amorphous Ge35Se24Te41; ML-DFT-r2SCAN (remark: a learned potential made the glass); static dielectric constant: 18.7
amorphous As23Ge7S8Se62; ML-DFT-r2SCAN (remark: a learned potential made the glass); static dielectric constant: 9.2
amorphous Ge18Se38Te44; ML-DFT-r2SCAN (remark: a learned potential made the glass); static dielectric constant: 16.2
amorphous Ti56Al37Ge7 oxide; ML-DFT-r2SCAN (remark: a learned potential made the glass); static dielectric constant: 18.2
amorphous Zr62Al38 oxide; ML-DFT-r2SCAN (remark: a learned potential made the glass); static dielectric constant: 18.2
amorphous Ge35Sb10Se47Te8; ML-DFT-r2SCAN (remark: a learned potential made the glass); static dielectric constant: 20.2
amorphous Zn0.81Ga0.12Hf0.07O1.13; ML-DFT-r2SCAN (remark: a learned potential made the glass); static dielectric constant: 13.1
amorphous Al53In39Ga6Zn2 oxide; ML-DFT-r2SCAN (remark: a learned potential made the glass); static dielectric constant: 11.6
amorphous SiLuTiOxNy (Si:Lu:Ti = 62:33:5, O:N = 33:67); ML-DFT-r2SCAN (remark: a learned potential made the glass); static dielectric constant: 12.3
amorphous SiBaOxNy (Si:Ba = 60:40, O:N = 79:21); ML-DFT-r2SCAN (remark: a learned potential made the glass); static dielectric constant: 10.6
amorphous As14Ge8Si78; ML-DFT-r2SCAN (remark: a learned potential made the glass); static dielectric constant: 14.5
amorphous Zn0.53In0.19Sn0.18Ga0.1O1.325; ML-DFT-r2SCAN (remark: a learned potential made the glass); static dielectric constant: 14.2
amorphous HfAlZrOxNy (Hf:Al:Zr = 71:19:10, O:N = 17:83); ML-DFT-r2SCAN (remark: a learned potential made the glass); static dielectric constant: 24.2
amorphous Ge30Se55Ti15; ML-DFT-r2SCAN (remark: a learned potential made the glass); static dielectric constant: 15.3
amorphous Si49Co41Al10 oxynitride with 46% N; ML-DFT-r2SCAN (remark: a learned potential made the glass); static dielectric constant: 9.5
amorphous Si0.81Ca0.19O1.81; ML-DFT-r2SCAN (remark: a learned potential made the glass); static dielectric constant: 5.49
amorphous Nb0.74Ti0.26O2.37; ML-DFT-r2SCAN (remark: a learned potential made the glass); static dielectric constant: 26.2
amorphous LaAlOxNy (La:Al = 61:39, O:N = 50:50); ML-DFT-r2SCAN (remark: a learned potential made the glass); static dielectric constant: 23.4
amorphous As30Ge21S49; ML-DFT-r2SCAN (remark: a learned potential made the glass); static dielectric constant: 9.2
amorphous Se54Si35Sn11; ML-DFT-r2SCAN (remark: a learned potential made the glass); static dielectric constant: 10.5
amorphous As15Ge16Se69; ML-DFT-r2SCAN (remark: a learned potential made the glass); static dielectric constant: 8.7
amorphous Al61Sb7Se32; ML-DFT-r2SCAN (remark: a learned potential made the glass); static dielectric constant: 12.1
amorphous As25Sc46Se24Te5; ML-DFT-r2SCAN (remark: a learned potential made the glass); static dielectric constant: 19.1
amorphous Ge9Se51Te40; ML-DFT-r2SCAN (remark: a learned potential made the glass); static dielectric constant: 18.6
a-La–Si–Al–O (15.5 at.% La, 15.2 at.% Si, 6.3 at.% Al and 63 at.% O); ML-DFT-r2SCAN (remark: a learned potential made the glass); static dielectric constant: 13.0
amorphous S62Se23Zr15; ML-DFT-r2SCAN (remark: a learned potential made the glass); static dielectric constant: 9.8
amorphous Ca50Si50 oxynitride with 20% N; ML-DFT-r2SCAN (remark: a learned potential made the glass); static dielectric constant: 10.2
amorphous Bi45S55; ML-DFT-r2SCAN (remark: a learned potential made the glass); static dielectric constant: 24.3
amorphous Al86Co7Si7 oxide; ML-DFT-r2SCAN (remark: a learned potential made the glass); static dielectric constant: 8.5
amorphous Ta0.83B0.17O2.33; ML-DFT-r2SCAN (remark: a learned potential made the glass); static dielectric constant: 16.4
a-Al–Nb–Ti–O (24.5 at.% Al, 7.9 at.% Nb, 3.6 at.% Ti and 63.9 at.% O); ML-DFT-r2SCAN (remark: a learned potential made the glass); static dielectric constant: 13.3
amorphous Si52B43Al5 oxide; ML-DFT-r2SCAN (remark: a learned potential made the glass); static dielectric constant: 3.70